Predictions of a model fitted to DFT (not calculations).

hexagonal ordered Cs2Mg0.5Cd0.5Sn in P-6m2, no. 187 by ML-DFT (r2SCAN) → estimated band gap 0.22 eV
ScPdSb(110) (F-43m)/Ga2AsP(100) (P-4m2) [zincblende (110)] heterojunction by ML-r2SCAN+rVV10 with HSE06 band edges → valence offset (film less substrate) 0.85 eV
monoclinic WZnO4 in P2/c, no. 13, (21-2) surface, from the bulk band edges by ML-hybrid DFT (HSE06) → ionization potential 8.87 eV
Cs2RbCo(CN)6 in P21/c, interstitial N by ML-hybrid DFT (HSE06) (remark: further charges may be stable) → transition level above valence band (+1/0) 1.99 eV
Ir3Ag gate electrode on a-HfO2 by ML-DFT (r2SCAN) (remark: a learned potential made the glass) → unrelaxed work of separation 1.22 J/m²
hexagonal Ti3AsN2 in P6_3/mmc, no. 194 by ML-DFT (r2SCAN) → shear modulus 112 GPa
Ca4GeSbI in Fdd2, (013) surface by ML-DFT (r2SCAN) → surface energy 0.60 J/m²
Y3TaO7(010) (C222_1)/WSe2(0001) (P6_3/mmc) heterojunction by ML-r2SCAN+rVV10 with HSE06 band edges → valence offset (film less substrate) -1.51 eV
a-NbAlOx (Nb:Al = 73:27) by ML-r2SCAN+rVV10 (remark: a learned potential made the glass) → density 4.04 g/cm³
rhombohedral Al3FeZr2 in R-3m, no. 166, (11-20) surface by ML-DFT (r2SCAN) → work function 4.23 eV
rhombohedral ordered SrTe0.5Se0.5 in R3m, no. 160 by ML-DFT (r2SCAN) → electronic permittivity by r2SCAN 4.88
Ba0.5Ca0.5HfO3/SrZr0.25Ti0.75O3 on BaSnO3(001) by an ML model of a dielectric-dependent hybrid with spin–orbit coupling (remark: this method failed a lab check) → hole barrier from the first layer into the second -0.61 eV
TaB on ZnTe(110) by ML-r2SCAN with HSE06 band edges (remark: this method failed a lab check) → electron barrier 0.93 eV
Fe–Hf–Si metallic glass (88 at.% Fe, 8 at.% Hf and 4 at.% Si) by ML-DFT (r2SCAN) (remark: a learned potential made the glass; the modulus is about 15% above a fully relaxed glass's) → Young's modulus 142 GPa
PbV2O6 in C2/c by ML-DFT (r2SCAN) (remark: without LO-TO splitting) → top optical phonon 969 cm⁻¹
InAs0.125P0.4375Sb0.4375/CdMgSe (81.25% Cd) heterojunction, coherently strained to (001)-oriented In0.125Al0.875Sb by ML-HSE06 with spin–orbit coupling (remark: this method failed a lab check) → hole barrier from the first layer into the second 1.08 eV
trigonal Pr2TeS2 in P-3m1, no. 164 by ML-DFT (r2SCAN) → mean lattice thermal conductivity with one isotope of each element at 300 K by the Boltzmann equation in r2SCAN 3.7 W/(m K)
LiGa(110) (Fd-3m)/Ti2AlC(0001) (P6_3/mmc) interface by ML-r2SCAN+rVV10 (remark: this method failed a lab check) → work of separation 3.08 J/m²
orthorhombic Mg7Sr6H26 in Immm, no. 71 by ML-DFT (r2SCAN) → static permittivity 13.8
LaNi3/Si(110) contact by ML-r2SCAN with HSE06 band edges (remark: this method failed a lab check) → electron barrier 0.47 eV
monoclinic TlCs2AsCl6 in P2_1/c, no. 14 by ML-hybrid DFT (HSE06) → estimated band gap 2.08 eV
orthorhombic VAlO4 in Cmcm, no. 63, vanadium on the Al site by ML-r2SCAN with HSE06 band edges (remark: further charges may be stable) → transition level above valence band (0/-1) 4.00 eV
ML arsenene on a NiSi2(110) electrode by ML-r2SCAN+rVV10 with HSE06 band edges (remark: this method failed a lab check) → electron barrier 0.68 eV
crystalline Mo3Ru gate electrode on a-SiO2 by ML-DFT (r2SCAN) (remark: a learned potential made the glass; this method failed a lab check) → effective work function 4.27 eV